ML estimates for known or invented materials (not simulated directly):

amorphous 76.3ZrO2·16.1SiO2·7.5Al2O3 by ML-r²SCAN+rVV10 (remark: a learned potential made the glass) -> density 4.76 g/cm³
LaRh2/Ga2AsP(001) by ML-DFT (r2SCAN) -> interface energy -0.34 J/m²
Na2PbO3 (sodium plumbate) in Cmc21, no. 36 by ML-DFT (r2SCAN) (remark: without LO-TO splitting) -> highest zone-center phonon 586 cm⁻¹
VRh6Zn in P4/mmm, no. 123 by ML-DFT (r2SCAN) -> shear modulus 118 GPa
Rb2UCl5 in Pnma, no. 62, (001) surface plane by ML-r²SCAN+rVV10 -> ionization energy 3.15 eV
W(110)/LiTaO3(11−20) (lithium niobate type) stack by ML-r²SCAN+rVV10 (remark: this method failed a lab check) -> work of separation 2.21 J/m²
C17H15TaO4 in P1, no. 1 by ML-r²SCAN+rVV10 -> hole mass 10.5 m_e
RuGe in P213, no. 198, tin dopant on a germanium site by ML-DD-RSH-CAM (remark: further charges may be stable) -> transition level above valence band (0/-1) 0.45 eV
RhRuAl2 in Fm-3m, no. 225, (110) surface plane by ML-RPBE -> adsorption energy of H by RPBE -0.46 eV
CaCu2SiTeSe3 in R3, no. 146 by ML-DFT (r2SCAN) -> shear modulus 13.6 GPa
Ni2Pd2Mg in Immm, no. 71, (010) surface plane by ML-RPBE -> adsorption energy of N by RPBE 0.20 eV
Ca3InC in Pm-3m, no. 221, (111) surface plane by ML-DFT (r2SCAN) -> work function 3.20 eV